Predictions of a model fitted to DFT for materials that may not exist:

Compound; Space group; Method; Remark; Result
(101) La6As2N surface; P21/c, monoclinic; ML-r²SCAN; -; surface formation energy 0.76 J m⁻²
Mg2CdHgTe4; P-1; ML-r2SCAN+rVV10; without LO-TO splitting; highest-frequency Γ mode without LO–TO splitting 260 1/cm
La4Ni3Ge12; Pmm2, orthorhombic; ML-r²SCAN; -; formation energy per atom -0.58 eV per atom
amorphous Ge48Se35P17; -; ML-r2SCAN with HSE06's shift; "a learned potential made the glass; this method failed a lab check"; predicted Tauc gap 0.63 eV